- Hf2TiS6 (C2/m): ML-r2SCAN electron band mass 0.80 m_e
- monoclinic RbBi(HfO₃)₂ (C2/c): ML-r2SCAN electron band mass 1.74 m_e
- hexagonal Ba₂Sr₂As₂O (P6₃/mmc): ML-r²SCAN+rVV10 electron band mass 0.35 m_e
- monoclinic Sr₂Zn₂SnN₄ (Pm): ML-r2SCAN electron band mass 0.189 m_e